Surrogate-model predictions

ML-HSE06 predicts that Sn on Zr's site next to interstitial Cr in ZrSiO4 (space group I41/amd) (remark: shallow levels aren't counted) has a (-1/-2) CTL above the VBM of 5.45 eV.
estimated HSE06 gives the boron-zinc pair (B_Ca–Zn_Ca) in calcium difluoride (space group Fm-3m, cubic) a binding energy (energy cost of separating the pair) for Fermi level at the conduction band minimum of 0.51 eV.
estimated r2SCAN gives As migration by the interstitial mechanism in WS2 (space group P63/mmc) (bulk 2H, charge +1) a migration barrier of 0.92 eV.
surrogate HSE06 gives the tantalum-copper pair (Ta_Hf–Cuᵢ) in monoclinic hafnium dioxide a binding energy (energy cost of separating the pair) for Fermi level in the middle of the gap of -0.05 eV.
ML-HSE06 gives a defect pair of lanthanum incorporated on the zinc sublattice and the vanadium interstitial in wurtzite zinc(II) oxide (space group P6₃mc, hexagonal) (remark: shallow levels aren't counted) a (+2/+1) CTL below the CBM of 0.14 eV.
ML-HSE06 predicts that the sodium-nitrogen pair (Na_Ga–Nᵢ) in α-gallium(III) nitride (remark: shallow levels aren't counted) has a (0/-1) CTL above the VBM of 1.48 eV.
surrogate HSE06 predicts that Sr on Mo's site next to W on Mo's site in 2H-MoS2 (space group P63/mmc) (remark: shallow levels aren't counted) has a (-1/-2) CTL above the VBM of 0.7 eV.
ML-HSE06 predicts that interstitial platinum diffusion in germanium oxide (space group P4₂/mnm, tetragonal) (rutile, q=+4) has a migration barrier of 2.17 eV.
ML-predicted HSE06 predicts that interstitial nitrogen diffusion in silicon dioxide (space group P3₂21, trigonal) (α-quartz, q=0) has a migration barrier of 1.36 eV.
ML-estimated HSE06 predicts that the gallium-sodium pair (Ga_B–Na_B) in boron nitride (space group F-43m, cubic) has a binding energy (energy cost of separating the pair) for Fermi level in the middle of the gap of -0.15 eV.
ML-estimated r2SCAN predicts that migration of the Br_F–V_F pair in yttrium trifluoride (space group Pnma, orthorhombic) (orthorhombic, q=+1) has a migration barrier of 1.49 eV.
estimated HSE06 predicts that As on In's site next to Si on In's site in zinc-blende InP (space group F-43m) has a binding energy (energy cost of separating the pair) for Fermi level at the conduction band minimum of 0.19 eV.
ML-estimated HSE06 gives Sb on Si's site next to interstitial Li in diamond cubic Si (space group Fd-3m) a binding energy (energy cost of separating the pair) for (Sb_Si–Liᵢ)[+2] formed from Sb_Si[+1] + Liᵢ[+1] of -0.4 eV.
ML-predicted HSE06 gives the carbon-tin pair (C_O–Sn_La) in hexagonal lanthanum(III) oxide a binding energy (energy cost of separating the pair) for (C_O–Sn_La)[+5] formed from C_O[+4] + Sn_La[+1] of 1.19 eV.
ML-estimated HSE06 gives the indium-iron pair (In_Sn–Feᵢ) in rutile stannic oxide (space group P4₂/mnm, tetragonal) (remark: shallow levels aren't counted) a (+2/+1) CTL above the VBM of 1.32 eV.
surrogate HSE06 predicts that migration of the S_Te–V_Te pair in cadmium(II) telluride (space group F-43m, cubic) (zinc-blende, q=+1) has a migration barrier of 1.44 eV.